Output of a DFT surrogate for known or invented materials.

[ML-r2SCAN with HSE06 band edges] BaSeO₃ (C2/c), As-for-Se substitution, Δμ at the growth limit of lowest defect ΔHf (remark: further charges may be stable): formation energy with Fermi level at valence band top (charge 0) = 1.29 eV